These calculated values have been blurred a little, so none is exact

Ta on Hf's site next to interstitial N in monoclinic HfO2 was studied in approximate HSE06 (remark: Ta_Hf–N_i can rearrange into a lower defect), where its ε(+4/+3) referenced to the valence band edge equals 1.14 eV.